Estimates, from a fitted model

# ML-estimated shear modulus [GPa]
MoC is 240
TiGeCo is 80
CoCa is 17
FeI3 (P21/c) is 7.5
AlZr$_2$N is 100
Ti3Si0.55Ge0.45C2 is 130
Mg3Nd0.597Sb0.398Bi0.995Te0.01 is 26
Al0.05Fe0.95Mn0.7CoO4 is 65